La$_{4}$As$_{2}$PS (P2/m, monoclinic), (10$\bar{3}$) surface plane; ML-r²SCAN+rVV10; γ$_{surf}$: 0.84 J m⁻²
AgAs3O8 (Ima2); ML-HSE; high-frequency dielectric constant: 3.54
LiFe(SeO4)2 (C2/m); ML-r²SCAN+U and HSE06; high-frequency dielectric constant: 3.26
bilayer TaFeTe$_{3}$; ML-r²SCAN+rVV10 (remark: this method failed a lab check); work of separation W$_{sep}$: 0.334 J m⁻²